Estimated by a model fitted to DFT

According to ML-predicted r2SCAN, Ge on the B site paired with a B vacancy in the 0 charge state in zinc-blende BAs has a long-range migration barrier of 3.85 eV.
At the ML-predicted HSE06 level, Na_Si–V_Si pair [-2] in 4H-SiC shows a migration barrier of 4.15 eV.
At the ML-predicted HSE06 level, substitutional Mn on the In site and Li occupying one Zn site side by side in InGaZnO4 (space group P2/m) (an ordered alloy) (remark: shallow levels aren't counted) shows a position of the 0/-1 level above the VBM of 1.31 eV.
According to surrogate r2SCAN, Sr atom at an interstitial site with charge +2 in ZrO2 (tetragonal) has a kinetic barrier to long-range diffusion of 2.23 eV.
According to estimated HSE06, Sn substituting for Al next to a vacancy on the O site in alpha-Al2O3 (space group R-3c) has a fixed-charge binding energy for Sn_Al(0) + v_O(0) → Sn_Al–v_O(0) of 2.37 eV.
At the ML-estimated HSE06 level, Y at a site normally held by Ga immediately neighbouring the Sb-on-Ga substitution in zinc-blende GaAs shows a binding energy, neutral complex from neutral partners of 0 eV.
According to ML-estimated r2SCAN, As migration by the vacancy mechanism in GaP (space group F-43m) (zinc-blende, on P's site, paired with a vacancy of P, charge +1) has a rate-limiting migration barrier of 2.76 eV.
At the ML-estimated HSE06 level, the nearest-neighbour pair of one Li atom in an interstitial position and the Br-on-O substitution in wurtzite ZnO (space group P63mc) shows a defect-pair binding energy for Br_O(+1) + Li_i(+1) → Br_O–Li_i(+2) of -0.36 eV.